Al(110)/1L-α-In2Se3 (tetrahedral In down) was studied in ML-r2SCAN+rVV10, where its energy per unit area to separate the interface into unrelaxed slabs equals 0.71 J/m^2.
Within ML-HSE, TlCd2SbO6 [R3] is found to have an estimated energy gap of 1.67 eV.
Cu3As [Cmcm] was studied in ML-r²SCAN, where its bulk modulus B equals 121 GPa.
Within ML-HSE, Na4PbSi2Te6 [C2, No. 5] is found to have an estimated energy gap of 2.17 eV.
Hf26Ta4W2C19Te13 [P4/mmm, No. 123] was studied in ML-r²SCAN, where its estimated energy gap equals 0.00 eV.
Li2Al2CO2 [R-3m, No. 166] was studied in ML-GGA-PBEsol, where its ε(0) equals 12.6.
Within ML-r2SCAN+rVV10 with HSE06 band edges, Pnma MoO3(100) on P4/nmm CaHI(001) is found to have a valence-band offset (MoO3 minus CaHI) of -2.45 eV.
Within ML-r²SCAN, YGe2 [Imma] is found to have an estimated energy gap of 0.00 eV.
Hf5Zr3Ti [P-62m, No. 189] was studied in ML-r²SCAN, where its bulk modulus B equals 104 GPa.
V3Pt on top of CdS(10-10) was studied in ML-r²SCAN, where its interfacial energy equals 0.90 J/m^2.
Within ML-r2SCAN with HSE06 band edges, N substituting for Se (NSe) in Cu2CdSnSe2S2 [Fmm2, No. 42] (remark: further charges may be stable) is found to have a (-/0) level relative to the valence band maximum of 0.13 eV.
Within ML-r²SCAN, Zr8TiTc3O2 [R-3m, No. 166] is found to have a bulk modulus B of 158 GPa.
Within ML-r²SCAN, the Si3Zr3N8 (001) surface [Pmmn, No. 59] is found to have an ionization energy of 5.80 eV.
the Ti2PSe2 (10-10) surface [P63mc, No. 186] was studied in ML-RPBE, where its RPBE ΔE_ads(*H) equals -0.15 eV.
A neutral vacant Sr site (VSr) in Ba3Sr2Ca4In27 [P-6m2, No. 187] (Sr-rich) was studied in ML-r²SCAN, where its formation energy E_f equals 2.35 eV.
Within ML-r2SCAN+rVV10, CaTa2O5(OH)2 [Amm2, No. 38] is found to have an effective mass (holes) of 2.64 mₑ.
Within ML-HSE, Cu2ZrTeSe2 [C2/m, No. 12] (remark: without LO-TO splitting) is found to have a top zone-centre optical mode of 263 cm-1.
Within ML-r2SCAN on a learned potential's paths, vacancy-mediated Tc self-diffusion in NbTc4Ge2 [P42/mnm, No. 136] (path: the easiest) is found to have an E_mig of 1.87 eV.
Within ML-r2SCAN+rVV10, (HfO2)0.846(Ta2O5)0.099(ZrO2)0.055 glass (remark: a learned potential made the glass) is found to have a per-atom formation energy of -3.60 eV/atom.
Within ML-r2SCAN+rVV10, Ca6SrLa2 [P-62m, No. 189] is found to have an estimated energy gap of 0.00 eV.
the YxBi1−xInO3 (x = 0.5)–YInO3 heterointerface grown on LaScO3(001) was studied in an ML model of a dielectric-dependent hybrid + SOC (remark: this method failed a lab check), where its conduction-band offset (YInO3 minus Y0.5Bi0.5InO3) equals -0.06 eV.
amorphous Sb21Te60As19 was studied in ML-r²SCAN (remark: a learned potential made the glass), where its low-frequency dielectric constant equals 37.7.
CsPbPuI6 [R3m, No. 160] was studied in ML-HSE, where its estimated energy gap equals 2.84 eV.
hexagonal SrAgP(10-14) with a 3C-Ag(100) overlayer, coincidence cell 2 was studied in ML-r2SCAN+rVV10 with HSE06 band edges (remark: this method failed a lab check), where its electron injection barrier equals 0.86 eV.
Within ML-r2SCAN+U, SrMnTi(AsO4)3 [R3, No. 146] is found to have an effective mass (holes) of 5.2 mₑ.
Ca15Co16Cu3Ni24Pt2 [I-42m] was studied in ML-r²SCAN, where its estimated energy gap equals 0.00 eV.
Within ML-r2SCAN+rVV10, BaScAgTe3 [Cmcm, No. 63] (at 300 K) is found to have a lattice thermal conductivity κl in the absence of isotopic disorder of 1.34 W/m-K.
MnFeNb4O12 [P21212, No. 18] was studied in ML-HSE, where its high-frequency dielectric constant equals 4.93.
the La11YZn12Cu9Ni3 (10-1) surface [Pm, No. 6] was studied in ML-r²SCAN, where its surface formation energy equals 1.01 J/m^2.
Within ML-r2SCAN+rVV10 with HSE06 band edges, P21/c BaO2H2(10-1) on Imma Zn2SnO4(001) [spinel (100)] is found to have a valence-band offset (BaO2H2 minus Zn2SnO4) of -0.93 eV.
Bi52Te10Se38 glass (at.%) was studied in ML-r2SCAN+D3 (remark: a learned potential made the glass), where its ΔE_form equals -0.33 eV/atom.
Within ML-r²SCAN, Zr2Ta2Nb9N15 [C2/m] is found to have an estimated energy gap of 0.00 eV.